Rough figures, taken from calculations and perturbed at random

2H-AlN, Zr_Al–Sc_Al pair | approximate DFT-HSE06 | binding energy of the complex (energy cost of separating the pair) for Sc_Al^{×} + Zr_Al^{•} -> (Sc_Al–Zr_Al)^{•} 0.14 eV
α-Al2O3, Hf_Al–Ga_Al pair | approximate DFT-HSE06 | binding energy of the complex (energy cost of separating the pair) for Ga_Al^{×} + Hf_Al^{•} -> (Ga_Al–Hf_Al)^{•} -0.21 eV
monoclinic HfO2 (space group P21/c), Sn on Hf's site next to interstitial Cu | approximate DFT-HSE06 (remark: some electrons of Sn_Hf–Cu_i(-3) may be the host's own; the host may rearrange around Sn_Hf–Cu_i(-3)) | binding energy of the complex (energy cost of separating the pair) for Sn_Hf′′ + Cu_i′ -> (Sn_Hf–Cu_i)′′′ 0.68 eV
monoclinic O2Zr (space group P2_1/c), Ti_Zr–N_O pair | approximate DFT-HSE06 (remark: the host may rearrange around N_O(+3)) | binding energy of the complex (energy cost of separating the pair) for N_O^{•••} + Ti_Zr^{×} -> (N_O–Ti_Zr)^{•••} 1.19 eV
3C-CSi (space group F-43m), iron hopping between interstitial positions, charge state 0, unpaired electrons: 2 | approximate DFT-HSE06 | migration energy (E_m) for three-dimensional transport 2.4 eV
rhombohedral FOY (space group R-3m), zirconium hopping between interstitial positions, charge state +2, unpaired electrons: 2 | approximate DFT-r2SCAN (remark: In r2SCAN the search met a form with two or more host atoms on other elements' sites, 4.4 eV under the path's top; If the spin changes on the way, to 0 unpaired electrons, the barrier in r2SCAN could be as low as 4.44 eV; If the spin changes on the way, to 0 unpaired electrons, the barrier in HSE06 could be as low as 4.43 eV) | migration energy barrier E_m parallel to the (0 0 1) plane 4.82 eV
diamond cubic Si, N_i–C_i pair | approximate DFT-HSE06 | charge-state transition level (1−/0) referenced to the VBM 1.21 eV
bixbyite In2O3, F_i–Ga_In pair | approximate DFT-HSE06 (remark: Ga_In–F_i can rearrange into a lower defect) | charge-state transition level (1−/0) referenced to the VBM 1.27 eV
rutile O2Ti (space group P4_2/mnm), lanthanum hopping between interstitial positions, charge state +3 | approximate DFT-r2SCAN (remark: The r2SCAN search in the smaller supercell gave a path whose top lies 0.3 eV above this path's highest saddle in that same cell; r2SCAN's barrier changed by -0.38 eV from the smaller supercell to the larger, so it may not be converged in the cell's size; In r2SCAN a form with the displaced host atom further from the guest, or the host further rearranged, lies up to 0.7 eV below the lowest compact form) | migration energy (E_m) for three-dimensional transport 1.44 eV
ZB AsGa, Li_i–Mg_Ga pair | approximate DFT-HSE06 | binding energy of the complex (energy cost of separating the pair) for E_F at the VBM 0.43 eV
HfSiO4 (space group I41/amd), Si on Hf's site next to Y on Hf's site | approximate DFT-HSE06 | binding energy of the complex (energy cost of separating the pair) for Si_Hf^{×} + Y_Hf′ -> (Si_Hf–Y_Hf)′ 0.07 eV
α-quartz GeO2 (space group P3_121), diffusion of oxygen-site chlorine via oxygen vacancies, charge state +3 | approximate DFT-r2SCAN (remark: The guest and the vacancy have formal charges of one sign, so they may repel, and be kept together only by the definition) | migration barrier E_m in the [0 0 1] direction 2.89 eV
wurtzite BeO (space group P63mc), B on Be's site next to B on Be's site | approximate DFT-HSE06 | binding energy of the complex (energy cost of separating the pair) for E_F at the VBM -0.84 eV
HfO4Zr (space group Pc), V_Zr–F_O pair, ordered alloy | approximate DFT-HSE06 (remark: F_O–v_Zr can rearrange into a lower defect) | charge-state transition level (3−/1−) referenced to the VBM 1.8 eV
monoclinic Ga2O3, O_i center | approximate DFT-HSE06 | charge-state transition level (2−/0) referenced to the VBM 3.55 eV
MgO (space group Fm-3m), Na_Mg–N_O pair | approximate DFT-HSE06 | binding energy of the complex (energy cost of separating the pair) for N_O′ + Na_Mg′ -> (N_O–Na_Mg)′′ -0.7 eV
GaInO4Zn (space group P2/m), W_In–F_O pair, ordered alloy | approximate DFT-HSE06 | charge-state transition level (2+/3+) referenced to the VBM 2.48 eV
α-quartz O2Si, N_O–Ge_Si pair | approximate DFT-HSE06 | charge-state transition level (0/1+) referenced to the VBM 0.91 eV
hexagonal La2O3, Si_La–Hf_La pair | approximate DFT-HSE06 (remark: the host may rearrange around Hf_La–Si_La(0); a level of Hf_La(0) may be missing) | binding energy of the complex (energy cost of separating the pair) for neutral defects 0.9 eV
BAs (space group F-43m), Si migration by the interstitial mechanism, zinc-blende, charge +2 | approximate DFT-HSE06 (remark: In r2SCAN a form with the displaced host atom further from the guest, or the host further rearranged, lies up to 0.8 eV below the lowest compact form) | migration energy (E_m) for three-dimensional transport 1.22 eV
bulk 2H-S2W (space group P6_3/mmc), arsenic hopping between interstitial positions, charge state -1 | approximate DFT-HSE06 (remark: In r2SCAN a form with the displaced host atom further from the guest, or the host further rearranged, lies up to 0.3 eV below the lowest compact form) | migration energy barrier E_m parallel to the (0 0 1) plane 1.41 eV
hexagonal GaN, P_N–Ge_Ga pair | approximate DFT-HSE06 | binding energy of the complex (energy cost of separating the pair) for Ge_Ga^{•} + P_N^{×} -> (Ge_Ga–P_N)^{•} -0.23 eV
cuprite Cu2O (space group Pn-3m), hydrogen hopping between interstitial positions, charge state -1 | approximate DFT-r2SCAN (remark: The lowest form's or the saddle's largest moves, in the smaller cell and then in HSE06, add up to over 0.8 Å, so HSE06's value is less sure) | migration energy (E_m) for three-dimensional transport 0.64 eV
fluorite CaF2, V_Ca–La_Ca pair | approximate DFT-HSE06 (remark: the host may rearrange around La_Ca–v_Ca(+1)) | charge-state transition level (0/1+) referenced to the VBM 1.36 eV
C (space group Fd-3m), Mg_C–Al_C pair | approximate DFT-HSE06 | charge-state transition level (1−/0) referenced to the VBM 1.16 eV
β-Si3N4 (space group P63/m), Hf on Si's site next to a vacancy of N | approximate DFT-HSE06 | binding energy of the complex (energy cost of separating the pair) for Hf_Si^{×} + V_N^{•} -> (Hf_Si–V_N)^{•} 1.8 eV
Si2N2O (space group Cmc21), N on O's site next to O on N's site | approximate DFT-HSE06 | binding energy of the complex (energy cost of separating the pair) for N_O′ + O_N^{•} -> (N_O–O_N)^{×} 1.27 eV
SiGe (space group F-43m), Cu migration by the interstitial mechanism, ordered zinc-blende, charge +1 | approximate DFT-HSE06 (remark: The lowest form's or the saddle's largest moves, in the smaller cell and then in HSE06, add up to over 0.8 Å, so HSE06's value is less sure) | migration energy (E_m) for three-dimensional transport 0 eV
zircon-type O4SiZr (space group I4_1/amd), sulfur hopping between interstitial positions, charge state +2 | approximate DFT-r2SCAN | migration barrier E_m in the [0 0 1] direction 1.73 eV
zinc-blende GaP, O_P–Mg_Ga pair | approximate DFT-HSE06 | binding energy of the complex (energy cost of separating the pair) for E_F at midgap 1.4 eV
molybdenite (MoS2) (space group P6_3/mmc), F_S–C_S pair | approximate DFT-HSE06 (remark: at or just beyond a band edge in HSE06) | charge-state transition level (3−/2−) referenced to the VBM 1.77 eV